* Cs3BaBiBO6 in Pbam: ML-r²SCAN modulus of elasticity in shear 20.4 GPa
* La2CoC4 (251) surface in Ibam: ML-r²SCAN work function Φ 2.39 eV
* Pb(111) on LiF(110) (rock salt structure): ML-r2SCAN+rVV10 with HSE06 band edges Schottky barrier height for electrons 5.95 eV
* Al7Fe in Fm-3m: ML-r²SCAN ΔH_f 0.02 eV atom⁻¹
* CsCdZrF7 in Cmcm: ML-HSE06 high-frequency relative permittivity 2.23
* ScGa3–GaN(000-1) interface: ML-r2SCAN with HSE06 band edges (remark: this method failed a lab check) Schottky barrier height for electrons 0.75 eV
* ScZr2B4N in R3m: ML-r²SCAN modulus of elasticity in shear 209 GPa
* Pnma NiSi(001) on Fm-3m SrO(100): ML-r2SCAN+rVV10 with HSE06 band edges (remark: this method failed a lab check) Schottky barrier height for electrons 0.93 eV
* alpha-Cr, dilute Fe impurity: ML-r²SCAN heat of solution with respect to the pure elemental solute 0.59 eV
* NaSbO3/KTa0.25Nb0.75O3 on Sr0.5Pb0.5ZrO3(001): an ML model of a dielectric-dependent hybrid with spin–orbit coupling (remark: this method failed a lab check) conduction band offset E_c(KTa0.25Nb0.75O3) − E_c(NaSbO3) 0.86 eV
* B0.73Si0.27O1.64 glass: ML-r2SCAN+rVV10 (remark: a learned potential made the glass) density 2.05 g/cm³
* Ta3Pd–ZrO2 interface: ML-r²SCAN (remark: a learned potential made the glass; this method failed a lab check) WF_eff 3.99 eV